At the ML-r2SCAN+rVV10 with HSE06 band edges level, Fm-3m KI(100) on R-3m KTbS2(0001), fit 2 (remark: 4f levels left out) shows a ΔEv (film relative to the substrate) of -1.53 eV.

At the ML-r2SCAN+rVV10 level, the (01-11) facet of Ti2V3Mo4 intermetallic (P-3m1) shows a work function Φ of 3.91 eV.

According to ML-r2SCAN+rVV10, Rb2CaSnBr6 (rubidium calcium tin bromide) (P2_1/c) has a valence-band hole effective mass of 2.14 m_e.

At the ML-r2SCAN+rVV10 level, Zn3Al2 intermetallic (P2/c) shows a K0 of 90 GPa.

At the ML-r2SCAN+D3 level, glassy Te0.6As0.34Ga0.06 (remark: a learned potential made the glass) shows a formation energy E_f of 0.06 eV per atom.

According to ML-r2SCAN with HSE06's shift, amorphous Si17Ge12Sb9Te62 (remark: a learned potential made the glass; this method failed a lab check) has a predicted Eg (Tauc) of 0.84 eV.

At the ML-r2SCAN+U and PBEsol+U level, Ca3Mn2Te3O12 (I4_1/a) shows an optical dielectric constant of 4.50.

According to ML-r2SCAN, VRh3 on CdSe(10-10) has an interfacial energy of 1.03 J m⁻².